Predictions of a model fitted to DFT for known or invented materials (not calculations)

Calculations on MnRh3Al2 (P4/mmm) with ML-HSE06 hybrid DFT yield a predicted E_gap of 0.00 eV.
Calculations on a dilute Ti impurity in lanthanum (La) (P6₃/mmc) with ML-r2SCAN meta-GGA yield an enthalpy of solution from the pure element of 0.84 eV.